Output of a DFT surrogate for possibly hypothetical materials (not first-principles results)

At the ML-HSE06 level, LaScAl6Bi8Se24 [P2_1/c, no. 14] shows a high-frequency relative permittivity of 8.9.

According to ML-r2SCAN, Y5CrCo3Ru [P31m, no. 157] has an E_f of -0.07 eV per atom.